Rough figures, taken from calculations and perturbed at random

| formula | case | theory | remark | E_m in the (0 0 1) plane [eV] |
|---|---|---|---|---|
| hexagonal La2O3 | vacancy-assisted diffusion of substitutional F on O sites, +1 charge state | approximate r2SCAN | At the highest saddle the closed shell isn't the lowest electronic state; In r2SCAN a state with 2 unpaired electrons is lower at the lowest form or the saddle, and no path was calculated in it | 1.76 |